Approximate values from a learned model for real and hypothetical materials

ML-r2SCAN run on La5Y3HfAgRh12 [P1] finished: plasma energy = 2.7 eV
ML-r2SCAN+rVV10 with HSE06 band edges run on MnPd(001) on a RbDyO2(10-14) substrate (remark: this method failed a lab check; 4f levels left out) finished: n-type Schottky barrier height = 1.6 eV
ML-r2SCAN run on ScIn3/GaP(110) Schottky junction finished: interface energy = 0.5 J/m²
ML-r2SCAN run on KNa2CoH6 [P2_1/c] finished: estimated energy band gap = 2.5 eV
ML-r2SCAN+rVV10 run on LaScTe6 [Pmmn] finished: bulk elastic modulus = 46 GPa
ML-PBEsol run on TmTiN2 (01-18) [R-3m] finished: surface energy σ = 1.4 J/m²
an ML model of a dielectric-dependent hybrid + SOC run on β-(In0.125Ga0.875)2O3/β-(Al0.75In0.25)2O3 heterojunction on β-In0.5Ga1.5O3(001) (remark: this method failed a lab check) finished: conduction band discontinuity ΔEc (positive if higher in β-Al1.5In0.5O3) = 0.9 eV
ML-r2SCAN+rVV10 with HSE06 band edges run on monolayer BiOCl on Ir(111) (remark: this method failed a lab check) finished: n-type Schottky barrier height = 0.3 eV
ML-PBEsol run on MnCu3P2 [R-3m] finished: E_f = -0.1 eV per atom
ML-r2SCAN run on Mg3HfAg4 [P4/mmm] finished: plasma energy = 5.7 eV
ML-r2SCAN run on Mg4P6N12Te (101) [P1], from the bulk band edges finished: IP = 6.0 eV
ML-r2SCAN+rVV10 run on BaAg2GeSe4 [I222] finished: bulk elastic modulus = 40 GPa
ML-r2SCAN+rVV10 run on amorphous Zn42Si36W22 oxide (remark: a learned potential made the glass) finished: density = 4.5 g cm⁻³
ML-HSE06 run on Sr3Sc2S6 [I4/mmm] finished: static dielectric constant = 19
ML-GW (G0W0@HSE06) run on YBi2O4Cl [P2_1/c] finished: estimated energy band gap = 3.7 eV
ML-r2SCAN run on crystalline MoRe on amorphous HfSiO4 (remark: a learned potential made the glass) finished: work per unit area to separate the interface without relaxation = 1.8 J/m²